Surrogate-model predictions

film of NbPd3(112) [I4/mmm] on CoPt(100) [P4/mmm] | ML-estimated r2SCAN+rVV10 | interfacial work of separation 4 J m-2
film of Na(111) [Im-3m] on As(0001) [R-3m] | ML-estimated r2SCAN+rVV10 | interfacial work of separation 0.7 J m-2
film of Bi2Ru2O7(100) [Fd-3m] on XeIF7(001) [I4/m] | ML-estimated r2SCAN+rVV10 (remark: this method failed a lab check: work of separation) | interfacial work of separation 0.6 J m-2
Rh(111) on Mo2C(111) (ζ-Fe2N structure) | ML-estimated r2SCAN+rVV10 (remark: this method has passed no lab check, and failed one on pairs that react) | interfacial work of separation 4.1 J m-2
Fm-3m Rb2O(111) on F-43m BeTe(100) | ML-estimated r2SCAN+rVV10 | interfacial work of separation 0.5 J m-2
film of NbSi2(10-10) [P6222] on LaAlO3(110) [Pm-3m] | ML-estimated r2SCAN+rVV10 (remark: this method failed a lab check: work of separation) | interfacial work of separation 1.8 J m-2
Cmcm NbB(001) on F-43m BeSe(110) | ML-estimated r2SCAN+rVV10 (remark: this method failed a lab check: work of separation) | interfacial work of separation 1.3 J m-2
film of Ti5Si4(100) [P41212] on Ti2N(110) [P42/mnm] | ML-estimated r2SCAN+rVV10 | interfacial work of separation 3.9 J m-2